At the ML-r2SCAN level, non-crystalline Al0.61Ta0.39O1.89 (remark: a learned potential made the glass) shows a static dielectric constant of 12.

At the ML-r2SCAN level, amorphous Si85W15 oxynitride with 26% N (remark: a learned potential made the glass) shows a static dielectric constant of 6.0.